# Approximate values from a learned model for materials that may not exist (not simulated directly)

Ca3WInAs5 (Pm, #6), (0 1 2) facet
functional: ML-r²SCAN
surface energy σ: 0.55 J/m^2